Machine-learning estimates, not calculations

* film of cubic ScSe(100) on rhombohedral MgB9N(0001): surrogate r²SCAN+rVV10 (remark: this method failed a lab check: work of separation) ideal work of separation 1.36 J m⁻²
* Pm-3m ZrRu(100) on Im-3m Mo(100): surrogate r²SCAN+rVV10 ideal work of separation 6.7 J m⁻²
* film of tetragonal TaO2(110) on A15 W(100): surrogate r²SCAN+rVV10 ideal work of separation 2.69 J m⁻²
* film of hexagonal HfB2(11-20) on orthorhombic Ni2Si(001): surrogate r²SCAN+rVV10 ideal work of separation 4.15 J m⁻²
* Ru(0001) on Li3PO4(110) (lithiophosphate structure): surrogate r²SCAN+rVV10 (remark: this method failed a lab check: a work of adhesion's change between two substrates) ideal work of separation 0.8 J m⁻²
* film of monoclinic MoO2(10-1) on hexagonal MoC(10-10): surrogate r²SCAN+rVV10 ideal work of separation 1.99 J m⁻²
* Pm-3m Ni3Si(110) on Im-3 IrAs3(110): surrogate r²SCAN+rVV10 (remark: this method failed a lab check: work of separation) ideal work of separation 3.3 J m⁻²
* P63/mmc Mg(0001) on Pnma Cr3C2(001): surrogate r²SCAN+rVV10 ideal work of separation 2.5 J m⁻²